Machine-learning estimates, not calculations

compound; space group; system; functional; result
ZrO2; P21/c; Se interstitial [0], monoclinic; ML-r2SCAN; migration barrier 2.01 eV
bixbyite Sc2O3; -; +2 state of Sn on interstitial sites; ML-estimated r2SCAN; activation energy for migration 1.65 eV
diamond; -; H(C) diffusing via V(C) carrying total charge +1; estimated r2SCAN; long-range migration barrier 3.12 eV
BAs; F-43m; Ag migration by the interstitial mechanism, zinc-blende, charge 0; ML-estimated HSE06; long-range migration barrier 1.13 eV
In2O3; Ia-3; mobile interstitial Ta carrying total charge +3, bixbyite; ML-estimated r2SCAN; activation energy for migration 1.87 eV
3C-SiC; -; Nb interstitial carrying total charge +3; estimated r2SCAN; diffusion barrier 2.42 eV
La2O3; P-3m1; Cl migration by the vacancy mechanism, hexagonal, on O's site, paired with a vacancy of O, charge +3; ML-estimated HSE06; migration barrier 1.35 eV